Fm-3m Al(100) on Pbam PbZrO3(011); ML-r²SCAN+rVV10 (remark: this method failed a lab check); work of separation W_sep: 1.22 J m⁻²
tetragonal MoSi₂(101) on top of cubic Ge(100); ML-r²SCAN+rVV10 (remark: this method failed a lab check); work of separation W_sep: 2.11 J m⁻²